A fitted model's guesses for known or invented materials (not calculations):

| compound | symmetry | functional | stiffness coefficient c11 [GPa] |
|---|---|---|---|
| SrCuIn4 | Cmcm | ML-r²SCAN | 89 |